Surrogate-model predictions

According to ML-estimated hybrid DFT (HSE06), P on O's site next to interstitial Fe in HfO2 [Pca21] has a binding energy of the complex (positive if bound) for neutral defects of 1.92 eV.

At the surrogate hybrid DFT (HSE06) level, the (Sn_C + Si_C) complex in 4H-CSi [P63mc, no. 186] shows a binding energy of the complex (positive if bound) for Si_C⁰ + Sn_C⁰ ⇌ (Si_C–Sn_C)⁰ of -0.16 eV.

According to surrogate hybrid DFT (HSE06), the (Hf_Ga + Ge_Ga) complex in GaN has a binding energy of the complex (positive if bound) for E_F at the VBM of -0.44 eV.

According to estimated hybrid DFT (HSE06), the (K_i + Se_O) complex in ordered Hf0.5Zr0.5O2 [Pc, no. 7] (an ordered alloy) has a binding energy of the complex (positive if bound) for Se_O²⁺ + K_i¹⁺ ⇌ (Se_O–K_i)³⁺ of -0.05 eV.

According to ML-hybrid DFT (HSE06), the (Li_i + Cr_i) complex in beta-Ga2O3 has a binding energy of the complex (positive if bound) for Cr_i¹⁺ + Li_i¹⁺ ⇌ (Cr_i–Li_i)²⁺ of -0.22 eV.

According to estimated hybrid DFT (HSE06), the (Nb_Al + Cu_Al) complex in sapphire (Al2O3) has a binding energy of the complex (positive if bound) for neutral defects of 5.54 eV.

According to estimated hybrid DFT (HSE06), the (Si_Ti + Cl_O) complex in anatase O2Ti has a binding energy of the complex (positive if bound) for E_F at midgap of 0.43 eV.

According to ML-predicted hybrid DFT (HSE06), Nb on Si's site next to interstitial O in alpha-quartz SiO2 [P3221] has a binding energy of the complex (positive if bound) for E_F at midgap of 3.15 eV.